Predictions of a model fitted to DFT for known or invented materials (not first-principles results):

With ML-RPBE, we obtain for the (11-20) surface of N2 Ti1 Zn1 (P3m1) an adsorption energy of NH by RPBE of 0.85 eV.
Calculations on the (010) surface of MnP4IrW (Imm2) with ML-DFT-r2SCAN yield a work function of 5.01 eV.
With ML-r²SCAN+rVV10, we obtain for Pm-3m TiRe(111) on Pnma CaSc2O4(100) (remark: this method failed a lab check) a work of separation of 1.66 J/m².
Calculations on Eu2 I5 Tl1 (P2₁/c) with ML-DFT-HSE06 yield a predicted band gap of 3.33 eV.